ML-DFT-PBEsol predicts that the B6 Pt15 Rh4 Ti13 (110) surface (No. 221) has a surface energy per unit area of 2.2 J m-2.